Machine-learning estimates, not calculations

crystal	method	remark	W_sep [J/m2]
Ibam Na3AgO2(110) on I-42d AgAlSe2(101)	ML-r²SCAN+rVV10	-	2.05
scheelite-type SrZnF4(101) grown on tetragonal CaMoO4(101)	ML-r²SCAN+rVV10	-	1.54
P6/mmm TiB2(0001) on Imma BaAg2(011)	ML-r²SCAN+rVV10	-	2.28
C49 ZrSi2(001) grown on cubic YB12(110)	ML-r²SCAN+rVV10	-	2.97
Fm-3m AcH2(110) on P4/nmm LaSF(101)	ML-r²SCAN+rVV10	this method failed a lab check: work of separation	1.09
P-3m1 CaMg2Sb2(0001) on P4mm PbTiO3(100)	ML-r²SCAN+rVV10	-	1.34
cubic Si(111) grown on cubic Na2S(111)	ML-r²SCAN+rVV10	-	0.58
tetragonal Hf2Ge(211) grown on tetragonal Ti5Te4(110)	ML-r²SCAN+rVV10	-	1.53
hexagonal ScB2(10-11) grown on orthorhombic BaSiO3(001)	ML-r²SCAN+rVV10	this method failed a lab check: work of separation	1.35
bcc Na(111) grown on hexagonal Be(0001)	ML-r²SCAN+rVV10	-	1.22
I-42m Cu2CdGeSe4(103) on Pnnm FeAs2(010)	ML-r²SCAN+rVV10	-	0.71
Sr(111)/Sc-terminated ScB2(0001)	ML-r²SCAN+rVV10	this method has passed no lab check, and failed one on pairs that react	1.39
hexagonal Ru(10-10) grown on tetragonal SnF4(001)	ML-r²SCAN+rVV10	this method failed a lab check: work of separation	0.72
Fm-3m ZrN(100) on Cmc21 WP2(010)	ML-r²SCAN+rVV10	-	1.91
monoclinic Ta6S(001) grown on hexagonal Pd2Si(11-21)	ML-r²SCAN+rVV10	-	4
hexagonal NbN(10-10) grown on cubic LiBr(100)	ML-r²SCAN+rVV10	this method failed a lab check: work of separation	0.26
rutile RuO2(100) grown on cubic LiZn(110)	ML-r²SCAN+rVV10	-	3.01
Ag(001)/BiOCl(001)	ML-r²SCAN+rVV10	this method failed a lab check: a work of adhesion's change between two substrates	0.51
P-62m CaAgAs(10-10) on P-3m1 SrZn2As2(0001)	ML-r²SCAN+rVV10	-	1.47
cubic Cu3TaSe4(100) grown on orthorhombic FeP2(101)	ML-r²SCAN+rVV10	-	1.1
orthorhombic BaTiO3(100) grown on orthorhombic RbO(001)	ML-r²SCAN+rVV10	-	0.66
Ccce AuSn4(010) on Immm Na2PtO2(001)	ML-r²SCAN+rVV10	this method failed a lab check: work of separation	0.46
cubic ZrB12(100) grown on trigonal Sb2Te(0001)	ML-r²SCAN+rVV10	-	0.99
cubic HfC(100) grown on δ-Ni2Si(100)	ML-r²SCAN+rVV10	-	3.5